Properties predicted by machine learning for materials that may not exist.

When a Mg17Ag12(310) slab in No. 217 is calculated with ML-DFT (r2SCAN), the work function Φ is 3.8 eV. When the (110) surface of MnCo2As in Fm-3m is calculated with ML-DFT (r2SCAN), the work function Φ is 4.5 eV.